Estimates, from a fitted model

For each compound: ML-estimated Debye temperature [K]; ML-estimated bulk modulus [GPa]; ML-estimated hardness [GPa]; ML-estimated formation enthalpy [eV/atom]
In4Ga20Se (space group I4/m) is 225, 57, 2.16, -0.08
Pt<sub>0.83</sub>Ru<sub>0.17</sub> is 266, 275, 1.09, 0.05
TaSe<sub>0.2</sub>Te<sub>1.8</sub> is 166, 45.7, 2.13, -0.48
SrCr<sub>2</sub>P<sub>2</sub> is 345, 71, 4.86, -0.75
NiNbTa is 319, 218, 9.6, -0.19
NaLiWO<sub>4</sub> is 355, 52, 3.77, -2.3
RbAgZrTe<sub>3</sub> is 145, 26.6, 1.26, -0.9
Y<sub>2</sub>Ta<sub>3</sub> is 196, 90, 2.86, 0.01
cubic Sn<sub>0.4</sub>In<sub>0.6</sub>Te (space group Fm-3m) is 168, 34.7, 1.20, -0.36
HoRe<sub>2</sub>MoC is 316, 226, 8.0, -0.29
orthorhombic BaAg<sub>2</sub>SiSe<sub>4</sub> (space group I222) is 176, 41.0, 1.61, -0.9
LuNi<sub>1.92</sub>As<sub>0.08</sub> is 289, 132, 7.4, -0.51
YbPtSi<sub>3</sub> is 327, 125, 7.7, -0.72
YScGe is 357, 76, 4.46, -0.9
TaVSiCo is 381, 216, 12.0, -0.50
monoclinic Te<sub>3</sub>Co<sub>2</sub> (space group C2/m) is 246, 70, 3.56, -0.21